Surrogate-model predictions

compound  space group  system  method  result
monoclinic hafnia  P2₁/c  defect pair of I substituting for O and K in an interstitial position  ML-HSE06  pair binding energy for (I_O–Kᵢ)⁺⁴ from I_O⁺³ + Kᵢ⁺¹ (> 0 is attractive) -0.34 eV
wurtzite GaN  P63mc  Zr on Ga's site next to interstitial Cu  estimated HSE06  pair binding energy for (Zr_Ga–Cuᵢ)⁺³ from Zr_Ga⁺¹ + Cuᵢ⁺² (> 0 is attractive) -0.81 eV
silicon-I  -  defect pair of substitutional Ag and Ni in an interstitial position  ML-estimated HSE06  pair binding energy for p-type limit, E_F = E_v (> 0 is attractive) 0.84 eV